Approximate values from a learned model (not first-principles results):

Q: What does ML-r2SCAN, quasi-harmonic to first order give for Hf3N4 in R-3m?
A: The αV/3 at 300 K (r2SCAN) is 8 10⁻⁶/K.

Q: What does ML-DFT (r2SCAN) give for Nb1 O72 W5 Y36 in #2?
A: The ΔEf is -3.6 eV/atom.

Task: estimate the ML-r2SCAN+rVV10 with HSE06 band edges result for I-42d CuAlSe2(101) on I4/mmm Ca4P2O(001).
Answer: hole barrier from the film into the substrate -0.5 eV

Task: estimate the ML model of a dielectric-dependent hybrid + SOC result for β-(InₓGa₁₋ₓ)₂O₃ (x = 0.125)/β-Al₁.₂₅In₀.₅Ga₀.₂₅O₃ on β-Al₀.₅Ga₁.₅O₃(−201) (remark: this method failed a lab check).
Answer: hole barrier from the first layer into the second layer 0.0 eV